Estimated by a model fitted to DFT

Crystal, Method, Remark, Ideal work of separation (W_sep) [J m⁻²]
P-3m1 TiSe2(0001) on C2/m Nb6C5(11-1), ML-predicted r2SCAN+rVV10, -, 1.95
NiSi(111) (Pnma) on a LaS(100) (Fm-3m) substrate, ML-predicted r2SCAN+rVV10, -, 2.11
CdSe(100) (F-43m) on a SiC(100) (F-43m) substrate, ML-predicted r2SCAN+rVV10, -, 2.93
Cu(111) (Fm-3m) on a V2AlC(0001) (P63/mmc) substrate, ML-predicted r2SCAN+rVV10, -, 4.32
Pm-3m ScAl3(100) on Fm-3m CrN(100), ML-predicted r2SCAN+rVV10, this method failed a lab check: work of separation, 2.48
Ta2Ni(211) (I4/mcm) on a V2AlC(0001) (P63/mmc) substrate, ML-predicted r2SCAN+rVV10, -, 5.36
Y2C(0001) (R-3m) on a TiO2(101) (I41/amd) substrate, ML-predicted r2SCAN+rVV10, this method failed a lab check: work of separation, 2.68
FeCo(110) (Pm-3m) on a Ni2In3(10-10) (P-3m1) substrate, ML-predicted r2SCAN+rVV10, -, 2.91
Ni3P(110) (I-4) on a SiSe2(010) (Ibam) substrate, ML-predicted r2SCAN+rVV10, this method failed a lab check: work of separation, 0.7
Pmmn CuTe(001) on Pm-3m YPd3(100), ML-predicted r2SCAN+rVV10, -, 1.87
Y2C(0001) (R-3m) on a TaB(001) (Cmcm) substrate, ML-predicted r2SCAN+rVV10, -, 2.68
P63/mmc Cr2AlC(0001) on Fm-3m KI(100), ML-predicted r2SCAN+rVV10, this method failed a lab check: work of separation, 0.44